Properties predicted by machine learning for known or invented materials

Ir2P (100)/PbSe (100) interface
functional: ML-r2SCAN+rVV10
remark: this method failed a lab check
work of separation: 2.4 J/m²

InAs0.625P0.375/In0.0625Al0.9375As on GaAs(001)
functional: ML-HSE06 with spin–orbit coupling
remark: this method failed a lab check
electron barrier from the first layer into the second: 0.6 eV